ML-r²SCAN+U predicts that magnesium fluoride in #164 has an estimated Eg^dir of 7.95 eV.
ML-hybrid DFT (HSE06) gives CsCu3S2 in #164 an estimated Eg^dir of 2.84 eV.
ML-r²SCAN+rVV10 gives MgSiS in #2 an estimated Eg^dir of 0.98 eV.
ML-r²SCANh gives TaTi7V14SbO46 in #60 an estimated Eg^dir of 1.34 eV.
ML-hybrid DFT (HSE06) gives C12H12BF2N3O in #2 an estimated Eg^dir of 3.23 eV.
ML-r²SCAN+rVV10 predicts that YScWO6 in #163 has an estimated Eg^dir of 3.75 eV.
ML-r²SCAN+rVV10 gives BaSiMoPd3O12 in #1 an estimated Eg^dir of 1.03 eV.
ML-r²SCAN+U+rVV10 predicts that Cu2NbO4 in P-1 has an estimated Eg^dir of 0.86 eV.
ML-hybrid DFT (HSE06) predicts that Ag3TaO4 in Cmcm has an estimated Eg^dir of 2.41 eV.
ML-DFT (r2SCAN) gives MgNi4O8 in R-3m an estimated Eg^dir of 0.75 eV.
ML-DFT (r2SCAN) gives Cs2RbScNb2O8 in #14 an estimated Eg^dir of 4.80 eV.
ML-hybrid DFT (HSE06) gives Cs8BaSn3F16 in P-4b2 an estimated Eg^dir of 4.24 eV.
ML-hybrid DFT (HSE06) predicts that PbAl2As2O7 in #62 has an estimated Eg^dir of 4.82 eV.
ML-DFT (r2SCAN) gives KCuFe2S4 in Cc an estimated Eg^dir of 0.99 eV.
ML-hybrid DFT (HSE06) gives Cs7LiPb8 in Pa-3 an estimated Eg^dir of 1.27 eV.
ML-r²SCAN+rVV10 gives C20H17NO8S2 in #1 an estimated Eg^dir of 2.93 eV.